Estimated by a model fitted to DFT

Pa-3 PdSb2(100) on Pm-3m NbO(100) by surrogate r2SCAN+rVV10 -> ideal work of separation (W$_{sep}$) 2.4 J/m^2
KHoS$_{2}$(10$\bar{1}$4) covered by ZrRh$_{3}$(110) by surrogate r2SCAN+rVV10 (remark: this method failed a lab check: work of separation) -> ideal work of separation (W$_{sep}$) 1.9 J/m^2
P6/mmm YCo5(0001) on Pm-3m LaB6(111) by surrogate r2SCAN+rVV10 -> ideal work of separation (W$_{sep}$) 2.9 J/m^2
RhSi(100) covered by NbAu$_{2}$(11$\bar{2}$0) by surrogate r2SCAN+rVV10 -> ideal work of separation (W$_{sep}$) 3.2 J/m^2
TiCoSb(110) covered by Ge(100) by surrogate r2SCAN+rVV10 -> ideal work of separation (W$_{sep}$) 2.4 J/m^2
Cmc21 Bi2SiO5(100) on Cm ScAl3N4(010) [wurtzite (11-20)] by surrogate r2SCAN+rVV10 -> ideal work of separation (W$_{sep}$) 3.1 J/m^2
La$_{2}$O$_{2}$Te(101) covered by SnSe(100) [Pnma] by surrogate r2SCAN+rVV10 -> ideal work of separation (W$_{sep}$) 0.6 J/m^2
NdSe(100) covered by LuS(100) by surrogate r2SCAN+rVV10 -> ideal work of separation (W$_{sep}$) 0.8 J/m^2